Machine-learning estimates, not calculations

- silicon, Fe–H complex (Fe_i–H_i): ML-estimated HSE06 pair binding energy (energy released on pairing) for Fe_i^× + H_i^• ⇌ (Fe_i–H_i)^• 0.71 eV
- HfZrO4 (Pc), La on Zr's site next to interstitial F, an ordered alloy: estimated HSE06 pair binding energy (energy released on pairing) for La_Zr^× + F_i^• ⇌ (La_Zr–F_i)^• 1.44 eV
- aluminum nitride, vacancy–Be complex (V_Al–Be_i): ML-predicted HSE06 pair binding energy (energy released on pairing) for V_Al′ + Be_i^•• ⇌ (V_Al–Be_i)^• 3.95 eV
- polar orthorhombic hafnia (Pca21), Be–H complex (Be_Hf–H_i): ML-HSE06 pair binding energy (energy released on pairing) for neutral pair from neutral constituents 5.3 eV